{"formula": "SrLi2SiSe4 (110) surface", "sg": "I-42m, no. 121", "xc": "ML-r2SCAN", "specific surface energy [J/m^2]": 0.46}
{"formula": "Sr-terminated SrMoO3(001) (cubic perovskite structure) with a CuAu(101) overlayer", "xc": "ML-r2SCAN+rVV10", "remark": "this method failed a lab check", "work of separation W_sep [J/m^2]": 1.31}
{"formula": "Sr2MnGaS5", "sg": "Ima2", "case": "at 300 K", "xc": "ML-r2SCAN+U", "lattice thermal conductivity κ_l in the absence of isotopic disorder [W m⁻¹ K⁻¹]": 1.50}
{"formula": "BeCo3O7·3H2O", "sg": "R-3", "xc": "ML-HSE06", "high-frequency relative permittivity": 4.47}
{"formula": "CaSb2F8", "sg": "C2/m", "case": "(311) surface", "xc": "ML-RPBE", "RPBE adsorption energy of H [eV]": 1.32}
{"formula": "Ce3Ni4As4O2", "sg": "I4/mmm", "xc": "ML-r2SCAN", "E_form [eV atom⁻¹]": -1.56}
{"formula": "Mg10O3N15", "sg": "P3m1, no. 156", "xc": "ML-HSE06", "predicted E_g [eV]": 0.58}
{"formula": "Pd4Ce3Si4 (114) surface", "sg": "Immm, no. 71", "xc": "ML-r2SCAN", "*OH adsorption energy ΔE from r2SCAN [eV]": -1.90}
{"formula": "CH3N5OSn", "sg": "P2/m, no. 10", "xc": "ML-HSE06", "predicted E_g [eV]": 4.20}
{"formula": "TiUK2O6", "sg": "Fm-3m, no. 225", "xc": "ML-r2SCAN", "E_form [eV atom⁻¹]": -3.02}
{"formula": "Ba4Mo2WN4O7", "sg": "Cc", "xc": "an ML model of an optimally tuned hybrid with spin-orbit coupling", "predicted E_g [eV]": 3.81}
{"formula": "Ni2Ga3", "sg": "P4/mmm, no. 123", "xc": "ML-r2SCAN", "unscreened plasma frequency [eV]": 6.13}
{"formula": "hexagonal MoS2(0001) covered by CdI2-type PdTe2(0001), fit 2", "xc": "ML-r2SCAN+rVV10 with HSE06 band edges", "remark": "this method failed a lab check", "barrier height Φ_Bn [eV]": 0.61}
{"formula": "glassy Sb47Te20Se11S22 (at.%)", "xc": "ML-r2SCAN+rVV10", "remark": "a learned potential made the glass", "density (d) [g/cm3]": 5.23}
{"formula": "Ag2MoCl6", "sg": "P-1", "xc": "ML-r2SCAN+U+rVV10", "effective hole mass [m₀]": 2.21}
{"formula": "Ba3SeS2", "sg": "P-3m1", "case": "S on Se's site, in the growth that favours it most", "xc": "ML-r2SCAN with HSE06 band edges", "remark": "further charges may be stable", "defect formation enthalpy with the Fermi energy at midgap [eV]": 0.00}